Machine-learning estimates, not calculations

Q: What does surrogate r2SCAN+rVV10 give for Cu3Au(111) on CoSi2(111) (fluorite structure) (remark: this method has passed no lab check, and failed one on pairs that react)?
A: The work of separation is 2.84 J/m².

Task: estimate the surrogate r2SCAN+rVV10 result for Zr₃Te(100) [I4̄] grown on tantalum diboride (101̄1) [P6/mmm].
Answer: work of separation 2.63 J/m²

Task: estimate the surrogate r2SCAN+rVV10 result for TbHg(110) [Pm3̄m] grown on LaCu₂(101̄1) [P6/mmm].
Answer: work of separation 2.08 J/m²

Q: What does surrogate r2SCAN+rVV10 give for Pnnm FeP2(001) on Pm-3m TlCl(110)?
A: The work of separation is 0.91 J/m².

Q: What does surrogate r2SCAN+rVV10 give for Pnnm Pd2B(101) on P-6m2 WC(10-11)?
A: The work of separation is 3.68 J/m².

Task: estimate the surrogate r2SCAN+rVV10 result for FeNi₃(111) [Pm3̄m] grown on zinc telluride (111)A [F4̄3m] (remark: this method failed a lab check: work of separation).
Answer: work of separation 1.63 J/m²

Q: What does surrogate r2SCAN+rVV10 give for indium(101) [I4/mmm] grown on YGe₃(001) [Cmcm]?
A: The work of separation is 1.25 J/m².

Task: estimate the surrogate r2SCAN+rVV10 result for lithium(100) [Im3̄m] grown on magnesium antimonide (101̄1) [P3̄m1] (remark: this method failed a lab check: work of separation).
Answer: work of separation 1.05 J/m²

Q: What does surrogate r2SCAN+rVV10 give for titanium cobalt antimonide (110) [F4̄3m] grown on scandium(III) telluride (001) [Fddd]?
A: The work of separation is 1.99 J/m².

Task: estimate the surrogate r2SCAN+rVV10 result for Pm-3m LaB6(111) on Pm-3m CuAu3(111).
Answer: work of separation 2.03 J/m²

Q: What does surrogate r2SCAN+rVV10 give for YZn(100) [Pm3̄m] grown on zinc thioaluminate (100) [Fd3̄m] (remark: this method failed a lab check: work of separation)?
A: The work of separation is 2.43 J/m².

Task: estimate the surrogate r2SCAN+rVV10 result for TbHg(110) [Pm3̄m] grown on VTc(110) [Pm3̄m].
Answer: work of separation 3.26 J/m²

Task: estimate the surrogate r2SCAN+rVV10 result for aluminum(111) on a ruthenium dioxide (110) (rutile structure) substrate (remark: this method has passed no lab check, and failed one on pairs that react).
Answer: work of separation 3.48 J/m²

Task: estimate the surrogate r2SCAN+rVV10 result for Ti₂AlN(0001) [P6₃/mmc] grown on RbDyS₂(0001) [R3̄m] (remark: this method failed a lab check: work of separation).
Answer: work of separation 0.37 J/m²

Q: What does surrogate r2SCAN+rVV10 give for trimolybdenum silicide (111) [Pm3̄n] grown on titanium disulfide (0001) [P3̄m1] (remark: this method failed a lab check: work of separation)?
A: The work of separation is 2.53 J/m².

Q: What does surrogate r2SCAN+rVV10 give for aluminum(111) on a dititanium nitride (101) (anti-rutile structure) substrate (remark: this method has passed no lab check, and failed one on pairs that react)?
A: The work of separation is 2.67 J/m².

Task: estimate the surrogate r2SCAN+rVV10 result for I4/mcm Mo2B(001) on I41md NbP(103).
Answer: work of separation 4.29 J/m²

Q: What does surrogate r2SCAN+rVV10 give for beryllium(0001) on an yttrium orthovanadate (100) (zircon structure) substrate (remark: this method failed a lab check: a work of adhesion's change between two substrates)?
A: The work of separation is 0.7 J/m².

Task: estimate the surrogate r2SCAN+rVV10 result for P6222 TaGe2(10-10) on P63/mmc Co(10-10).
Answer: work of separation 3.44 J/m²

Task: estimate the surrogate r2SCAN+rVV10 result for Fm-3m Co2MnSi(110) on Pm-3m CoAl(110).
Answer: work of separation 5.08 J/m²

Q: What does surrogate r2SCAN+rVV10 give for tantalum(110) on a palladium silicide (0001) (Fe2P structure) substrate (remark: this method has passed no lab check, and failed one on pairs that react)?
A: The work of separation is 4.08 J/m².

Q: What does surrogate r2SCAN+rVV10 give for indium(101) on a barium fluoride (110) (fluorite structure) substrate (remark: this method failed a lab check: a work of adhesion's change between two substrates)?
A: The work of separation is 0.35 J/m².

Q: What does surrogate r2SCAN+rVV10 give for V₃S(110) [I4̄2m] grown on TbHg(111) [Pm3̄m]?
A: The work of separation is 2.62 J/m².

Q: What does surrogate r2SCAN+rVV10 give for copper monotelluride (001) [Pmmn] grown on Ag₃Sn(001) [Pmmn]?
A: The work of separation is 0.5 J/m².

Task: estimate the surrogate r2SCAN+rVV10 result for cobalt disilicide (111) [Fm3̄m] grown on titanium trialuminide (101) [I4/mmm].
Answer: work of separation 3.39 J/m²

Task: estimate the surrogate r2SCAN+rVV10 result for Pm-3m ThTe(110) on Fm-3m PbTe(100) (remark: this method failed a lab check: work of separation).
Answer: work of separation 1.06 J/m²

Q: What does surrogate r2SCAN+rVV10 give for potassium iodide (100) [Fm3̄m] grown on indium monoselenide (0001) [P6₃/mmc]?
A: The work of separation is 0.2 J/m².

Q: What does surrogate r2SCAN+rVV10 give for Pm-3m SrHg(100) on Pmn21 Te2SO7(010) (remark: this method failed a lab check: work of separation)?
A: The work of separation is 1.3 J/m².

Q: What does surrogate r2SCAN+rVV10 give for scandium monosilicide (111) [Cmcm] grown on zirconium silicate (110) [I4₁/amd] (remark: this method failed a lab check: work of separation)?
A: The work of separation is 1.1 J/m².

Q: What does surrogate r2SCAN+rVV10 give for SrMg(100) [Pm3̄m] grown on Ca₃SnO(100) [Pm3̄m] (remark: this method failed a lab check: work of separation)?
A: The work of separation is 1.02 J/m².

Q: What does surrogate r2SCAN+rVV10 give for Pm-3m ScPt(110) on I4/mmm In(110)?
A: The work of separation is 1.71 J/m².

Task: estimate the surrogate r2SCAN+rVV10 result for Pm-3m CoAl(110) on Fm-3m InTe(111).
Answer: work of separation 1.86 J/m²